Estimated by a model fitted to DFT

crystal; theory; remark; work of separation [J/m²]
tetragonal KAgO(101)/monoclinic YTaO₄(001); ML-r2SCAN+rVV10; -; 0.72
rutile RuO₂(110)/C15 ScNi₂(110); ML-r2SCAN+rVV10; -; 4.26
kagome CoSn(101̄0)/tetragonal LaOF(001); ML-r2SCAN+rVV10; this method failed a lab check: work of separation; 1.02
rhombohedral Sr₂NI(0001)/trigonal La₂O₃(011̄1); ML-r2SCAN+rVV10; -; 0.38
TiAl-terminated Ti₃AlC(111)/CuZn(110) interface; ML-r2SCAN+rVV10; this method has passed no lab check, and failed one on pairs that react; 3.37
hexagonal Ti(101̄1)/rhombohedral GeSb₂Te₄(0001); ML-r2SCAN+rVV10; this method failed a lab check: work of separation; 2.39
cubic LiBr(100)/monoclinic PaOBr₃(101̄); ML-r2SCAN+rVV10; -; 0.17
β-TeO₃(011̄2)/orthorhombic antiperovskite Sr₃SiO(010); ML-r2SCAN+rVV10; -; 5.09